Formula; Functional; Free energy of solute segregation to grain boundaries [eV]
Cr dissolved in Pd at 650 K; ML-r²SCAN; -0.06
H dissolved in Ni at 850 K; ML-r²SCAN; -0.26
Ta dissolved in Al at 750 K; ML-r²SCAN; -0.31
Hf dissolved in Cu at 700 K; ML-r²SCAN; -0.84
Pd dissolved in Al at 500 K; ML-r²SCAN; -0.38
Sb in Ta at 450 K; ML-r²SCAN; -0.75
Al dissolved in Pt at 800 K; ML-r²SCAN; 0.00
Cl in Ti at 600 K; ML-r²SCAN; -0.38
V in Al at 600 K; ML-r²SCAN; -0.22
Mn dissolved in Pt at 800 K; ML-r²SCAN; 0.09
Y dissolved in Ta at 650 K; ML-r²SCAN; -0.95
K dissolved in Co at 650 K; ML-r²SCAN; -1.87
K dissolved in Ag at 600 K; ML-r²SCAN; -0.82
Tl in Ag at 700 K; ML-r²SCAN; -0.24
In in Ni at 650 K; ML-r²SCAN; -0.73
Br dissolved in Co at 500 K; ML-r²SCAN; -1.24
As in Ru at 750 K; ML-r²SCAN; -0.94
F dissolved in Pt at 450 K; ML-r²SCAN; -0.68
Sn dissolved in Rh at 550 K; ML-r²SCAN; -0.55
Mn dissolved in Ag at 550 K; ML-r²SCAN; -0.01
Y dissolved in Al at 550 K; ML-r²SCAN; -0.93
La in hcp Co at 750 K; ML-r²SCAN; -1.80
As in Cu at 750 K; ML-r²SCAN; -0.59
Cl in Mo at 650 K; ML-r²SCAN; -2.24